ML-DFT-HSE06 predicts that the (211) surface of CaScCF (Pnma) (from the bulk band edges) has an ionisation energy of 3.19 eV.
ML-DFT-HSE06 predicts that the (10-1) surface of SrAcGaTe4 (P21/m) (from the bulk band edges) has an ionisation energy of 4.39 eV.
ML-DFT-r2SCAN predicts that Sc2GeO5 (100) (Cmcm) (from the bulk band edges) has an ionisation energy of 6.52 eV.
ML-r²SCAN+rVV10 predicts that CsInSb3As (210) (Pnma) (from the bulk band edges) has an ionisation energy of 4.04 eV.
ML-DFT-HSE06 predicts that RbLi2Br3 (100) (Immm) (from the bulk band edges) has an ionisation energy of 6.89 eV.
ML-DFT-HSE06 gives Ca3SnO4 (0001) (R3m) (from the bulk band edges) an ionisation energy of 4.92 eV.
ML-DFT-HSE06 predicts that the (01-1) surface of Li4Ni3Mn3O12 (P-1) (from the bulk band edges) has an ionisation energy of 6.37 eV.
ML-DFT-r2SCAN predicts that GdMoO4F (10-2) (P2_1/c) (from the bulk band edges) has an ionisation energy of 8.24 eV.
ML-DFT-r2SCAN gives the (001) surface of Zn3(HPO4)(TeO3)2·H2O (P-1) (from the bulk band edges) an ionisation energy of 6.81 eV.
ML-r²SCAN+rVV10 predicts that InGaBr4 (010) (P2/c) (from the bulk band edges) has an ionisation energy of 6.39 eV.
ML-DFT-r2SCAN gives the (111) surface of Lu2MgPtO6 (P21/c) (from the bulk band edges) an ionisation energy of 6.20 eV.
ML-r²SCAN+U predicts that ZnNiMo2O7 (001) (Cmcm) (from the bulk band edges) has an ionisation energy of 6.08 eV.